Machine-learning estimates, not calculations

Compound	Symmetry	System	Method	Remark	Result
4H-SiC	P63mc	Ga_C-Li_i complex	surrogate HSE06	shallow levels aren't counted	position of the +2/+1 level above the VBM 0.21 eV
rutile TiO2	P42/mnm	vacant O site as a nearest neighbour of interstitial Cl	ML-estimated HSE06	shallow levels aren't counted	E(+3/+2) − E_VBM 1.98 eV